Estimates, from a fitted model

# ML-estimated cell parameter a [nm]; ML-estimated thermal conductivity κ [W/mK]; ML-estimated bulk modulus [GPa]; ML-estimated Debye temperature [K]
hexagonal Mo2N3 (P63/mmc) = 0.3483 36 300 635
cubic ZnVNa3C2O6 (Fd-3) = 1.171 1.6 58 390
rhombohedral Eu2GeO3 (R-3m) = 0.4964 2.1 80 320
trigonal Nb2MnCaBa2O9 (P-3m1) = 0.5660 1.7 140 442
Ba4Fe2I5Se4 (I4/m) = 1.053 0.77 28 162
LiInZnSi (F-43m) = 0.659 8 57 320
PrSb12Au4 (Im-3) = 0.913 4.4 72 193
hexagonal SrH9Re (P63/mmc) = 0.5876 2.3 26 321
tetragonal V2SrMg2O8 (I41/acd) = 0.874 2.6 90 506
NbFeCu2O6 (R3c) = 0.5276 3.3 140 437
BiO (Fm-3m) = 0.4398 31 90 186
Ba3LaB3O9 (P63cm) = 0.979 1.8 80 344
cubic Nb3Au0.6Pt0.4 (Pm-3n) = 0.5388 8 210 290
cubic NaH0.97F0.03 (Fm-3m) = 0.5318 6.7 21 503
trigonal NiI2O8 (P-3m1) = 0.5575 3.5 42 300
trigonal Pb2LaO3Br (P321) = 0.5582 1.1 35 186